Task: estimate the ML-r2SCAN result for orthorhombic NaLiO (Pnma).
Answer: magnetic moment per atom 0.000 μB per atom

Q: What does ML-r2SCAN give for tetragonal ScZrTiOs3 (P4mm)?
A: The magnetic moment per atom is 0.000 μB per atom.

Q: What does ML-HSE06 give for monoclinic Ca3NbAl6O12(O2) (Cm)?
A: The magnetic moment per atom is 0.026 μB per atom.

Task: estimate the ML-HSE06 result for monoclinic Cu3Si2Ir3S9 (C2/c).
Answer: magnetic moment per atom 0.000 μB per atom